Machine-learning estimates, not calculations

| Compound | Case | Functional | Result |
|---|---|---|---|
| monoclinic HfO2 | interstitial N next to interstitial Ni | ML-HSE06 | binding energy (positive if they attract) (N_i(0) + Ni_i(+1) → N_i–Ni_i(+1)) 0.96 eV |
| sphalerite ZnTe | nearest-neighbor pair of C replacing a Te atom and an Al atom occupying a Zn site | estimated HSE06 | complex binding energy, Al_Zn(+1) + C_Te(-2) → Al_Zn–C_Te(-1) 1.03 eV |